According to ML-r²SCAN, Si0.86P0.14O0.655N0.943 glass (remark: a learned potential made the glass) has a low-frequency dielectric constant of 6.7. At the ML-r²SCAN level, 41SiO2·34SnO2·25ZnO glass (remark: a learned potential made the glass) shows a low-frequency dielectric constant of 9. At the ML-r²SCAN level, 43.9SiO2·34.1SnO2·14Ga2O3·7.9In2O3 glass (remark: a learned potential made the glass) shows a low-frequency dielectric constant of 9. At the ML-r²SCAN level, amorphous Nb64Zr36 oxide (remark: a learned potential made the glass) shows a low-frequency dielectric constant of 23. According to ML-r²SCAN, Si31As25Te44 glass (remark: a learned potential made the glass) has a low-frequency dielectric constant of 13. According to ML-r²SCAN, 86.7Y2O3·3.8Al2O3·9.5BaO glass (remark: a learned potential made the glass) has a low-frequency dielectric constant of 18. At the ML-r²SCAN level, Ge27As19S54 glass (remark: a learned potential made the glass) shows a low-frequency dielectric constant of 9. At the ML-r²SCAN level, Pb9Te23S68 glass (remark: a learned potential made the glass) shows a low-frequency dielectric constant of 15. According to ML-r²SCAN, Si21C22O9H48 glass (density 2.309 g/cm³) (remark: a learned potential made the glass) has a low-frequency dielectric constant of 6.0. At the ML-r²SCAN level, Si0.91Hf0.09O0.412N1.059 glass (remark: a learned potential made the glass) shows a low-frequency dielectric constant of 8. At the ML-r²SCAN level, amorphous Ti43Hf37Mg20 oxide (remark: a learned potential made the glass) shows a low-frequency dielectric constant of 21. According to ML-r²SCAN, 30.7Al2O3·39.2WO3·30.1HfO2 glass (remark: a learned potential made the glass) has a low-frequency dielectric constant of 11.